K$_{3}$YSi$_{3}$O$_{8}$(OH)$_{2}$ (Pnma) | ML-r2SCAN shifted to the HSE06 gap | n$_{c}$(589 nm) 1.59
Ta$_{3}$Au$_{2}$C$_{2}$ (P-3m1) | ML-r²SCAN | bandwidth of hyperbolic dispersion 0.000 eV
WTiSeS$_{3}$ (P3m1) | ML-r2SCAN+rVV10 | elastic constant C$_{44}$ 8.9 GPa
ZnAlON (Pmc21) | ML-r²SCAN | elastic constant C$_{12}$ 116 GPa
Tb$_{4}$Ge$_{7}$Ru$_{4}$Au (Pmm2) | ML-r²SCAN | Poisson's ratio (μ) 0.304
La$_{12}$Te$_{3}$As$_{4}$P$_{3}$S$_{2}$ (P1) | ML-r2SCAN+rVV10 | interband imaginary permittivity ε″ at 1.5 eV 1.13
SrIn3Au3Se9 (R-3c), at 300 K | ML-r²SCAN | phonon frequency at which cumulative κ$_{lat}$ reaches 50% of the total 21.5 cm-1
CoGaAlO4 (P4122) | ML-r2SCAN+U and HSE06 | ν of the strongest IR band 458 cm-1